Q: What does ML-DFT-r2SCAN give for Sr2Be29Si4 [P321]?
A: The bulk modulus B is 98 GPa.

Q: What does ML-DFT (LDA) give for Sr2CeMgMo [C2/m]?
A: The bulk modulus B is 28.3 GPa.